Approximate values from a learned model for real and hypothetical materials (not calculations):

According to ML-r2SCAN+rVV10, amorphous Pb44Ba26Te19Bi11 oxide (remark: a learned potential made the glass) has a Young's modulus of 29.8 GPa.
At the ML-r2SCAN+rVV10 with HSE06 band edges level, SrS(100) contacted by TmIn3(110), coincidence cell 2 (remark: this method failed a lab check; 4f levels left out) shows an electron barrier of 0.45 eV.
At the ML-r2SCAN+rVV10 level, melt-quenched amorphous Ta0.68Y0.2Ti0.12O2.24 (remark: a learned potential made the glass) shows a density of 6.99 g/cm³.
At the ML-r2SCAN+rVV10 with HSE06 band edges level, a Ca(111) coating on Li2O(111) shows an electron barrier of 3.80 eV.